ML estimates for possibly hypothetical materials.

## Cu₂SiTe₂Li (space group Cmc2₁)
ML-r²SCAN, quasi-harmonic to first order results
mean linear thermal expansion coefficient at room temperature from r2SCAN: 14 ppm/°C

## ordered Ba₀.₅Sr₀.₅O (space group R3̄m), C interstitial
an ML model of the study of a defect (r²SCAN, against HSE06's band edges) results
remark: further charges may be stable
defect formation energy E_f (E_F at midgap, most favorable chemical potentials): 2.5 eV

## Zn₁₈InZr₂₀O₄₀ (space group P1)
ML-r2SCAN results
G-modulus: 49 GPa

## a-Si₅₄Ge₂₂Te₁₉Sb₅
ML-r²SCAN+D3 results
remark: a learned potential made the glass
predicted band gap excluding tail states: 1.3 eV

## Sr₂PtSi₃ (space group P6/mmm)
ML-r2SCAN results
plasma frequency ω_p: 3.2 eV

## Mg₃NiIn₃Ge₂ (space group P6̄2m)
ML-r2SCAN results
ΔE_f: -0.2 eV per atom

## (112̄6) Hf₂BTe surface (space group R3̄m)
ML-r²SCAN+rVV10 results
work function φ: 4.0 eV

## InGeGa₂O₄ (space group R3̄m)
ML-HSE06 results
predicted band gap: 0.0 eV

## a-B₅₈Nb₁₆N₁₅H₁₁ (1.770 g/cm3)
ML-r²SCAN+rVV10 results
remark: a learned potential made the glass
E_form: -0.3 eV per atom

## Na₂BeS₃O₃ (space group R3̄m), S self-interstitial
ML-r²SCAN with HSE06 band edges results
remark: further charges may be stable
(0/−) CTL above the VBM: 2.7 eV

## SrLaPSe (space group R3m)
ML-r²SCAN+rVV10 results
hole effective mass m_p*: 0.9 m0

## (112̄) K₃GdAs₂S₈ surface (space group C2/c), from the bulk band edges
ML-HSE06 results
ionization energy: 5.8 eV